Estimates, from a fitted model

material=Hg$_3$CeBrClO$_2$, property=ML-estimated enthalpy of formation, value=-1.17 eV/atom
Nb$_2$Er — ML-estimated enthalpy of formation: -0.07 eV/atom
Here, Ho$_2$CaO$_4$ has an ML-estimated enthalpy of formation from the elements of -3.8 eV/atom.
Meanwhile, the ML-estimated energy of formation of PdRu is 0.10 eV atom⁻¹.